Estimated by a model fitted to DFT

Calculations on monoclinic Nb2Se3(10-1)/L21 Co2MnAl(111) with ML-estimated r²SCAN+rVV10 yield a work of separation (WoS) of 2.06 J/m2.
With ML-estimated r²SCAN+rVV10, we obtain for P63/mmc Na3Sb(0001) on P63/mmc Sc2O2S(0001) a work of separation (WoS) of 0.46 J/m2.
Calculations on hexagonal Tm(0001)/monoclinic Nb2Se(001) with ML-estimated r²SCAN+rVV10 yield a work of separation (WoS) of 2.43 J/m2.
With ML-estimated r²SCAN+rVV10, we obtain for CsCl-type NdZn(100)/fcc Al(110) a work of separation (WoS) of 2.54 J/m2.